Surrogate-model predictions

Task: estimate the estimated r2SCAN+rVV10 result for I41md TaP(101) on I4/mcm Nb5Ge3(211).
Answer: work of separation 3.32 J/m²